Approximate values from a learned model (not simulated directly)

When crystalline W3Cr on amorphous ZrO2 with 2 O/nm² between them is calculated with ML-r2SCAN meta-GGA (remark: a learned potential made the glass), the work of separation with slabs frozen at the interface geometry is 3.15 J/m².

We ran ML-r2SCAN meta-GGA on Cu2 Mo1 O6 (No. 136) and found that its bulk modulus is 202 GPa.

We ran ML-r²SCAN+rVV10 on K2 Rh3 S6 (No. 12) and found that its predicted electronic band gap is 0.00 eV.

When MgSn4HgSe10 (C222) is calculated with ML-r²SCAN+rVV10, the E_f is -0.50 eV/atom.

When Ag1 Al1 Ge1 Se5 Zn2 (No. 57) is calculated with ML-r²SCAN+rVV10 (remark: without LO-TO splitting), the highest Γ-point phonon frequency is 380 1/cm.

We ran ML-r2SCAN meta-GGA on Na3KIr2O6 (C2/m) and found that its hole effective mass m_h* is 4.6 m₀.

When iron triantimonide (FeSb3) (No. 62) is calculated with ML-r2SCAN meta-GGA, the resistivity ρ at 300 K is 91 uOhm cm.

We ran ML-r²SCAN+U+rVV10 on Ag3 Cl8 Cr1 (No. 21) and found that its predicted electronic band gap is 0.00 eV.

When YAs on ZnO(000-1) is calculated with ML-r2SCAN meta-GGA, the specific interfacial energy is -1.83 J/m².

We ran ML-r²SCAN with HSE06 band edges on VNi2 in contact with GaAs(110) (remark: this method failed a lab check) and found that its Schottky barrier to the conduction band is 0.50 eV.

We ran ML-r²SCAN+rVV10 on NaF(100) deposited on NbBO4(110) (remark: this method failed a lab check) and found that its work of separation is 0.49 J/m².

We ran ML-r2SCAN meta-GGA on the (100) surface of NbN (Fm-3m) and found that its r²SCAN ΔE_ads(O) is -1.04 eV.

When a-Te62La27As11 is calculated with an ML model of a learned potential, the mass density ρ_m is 5.59 g/cm^3.

When RuO2(110) on a GeS(100) substrate is calculated with ML-r²SCAN+rVV10 with HSE06 band edges (remark: this method failed a lab check), the Schottky barrier to the conduction band is 1.18 eV.

When Re1 S5 Sm1 (No. 4) is calculated with ML-HSE06 hybrid DFT, the static dielectric constant κ is 11.3.

When Mn3 Te15 Zn2 Zr5 (No. 12) is calculated with ML-r²SCAN+rVV10, the Drude plasma energy ħΩ_p is 0.93 eV.